Estimated by a model fitted to DFT

niobium arsenide (001) deposited on holmium(10-10) | ML-predicted r²SCAN+rVV10 | W_sep: 3.53 J/m²
P-62m TaN(10-11) on Fm-3m LiBr(110) | ML-predicted r²SCAN+rVV10 (remark: this method failed a lab check: work of separation) | W_sep: 1.07 J/m²
terbium arsenide (100) deposited on indium(110) | ML-predicted r²SCAN+rVV10 | W_sep: 0.84 J/m²
Pm-3m CoAl(111) on Im-3m W(110) | ML-predicted r²SCAN+rVV10 | W_sep: 5.13 J/m²
CuAu(001) deposited on magnesium aluminate (100) | ML-predicted r²SCAN+rVV10 (remark: this method failed a lab check: work of separation) | W_sep: 1.6 J/m²
Pm-3m ZrRu(110) on Fd-3m LaMg2(110) | ML-predicted r²SCAN+rVV10 | W_sep: 2.6 J/m²
Im-3m Mo(100) on P63/mcm Mn5Ge3(10-10) | ML-predicted r²SCAN+rVV10 | W_sep: 3.6 J/m²
NdHg(110) deposited on calcium cyanamide (01-12) | ML-predicted r²SCAN+rVV10 (remark: this method failed a lab check: work of separation) | W_sep: 1.11 J/m²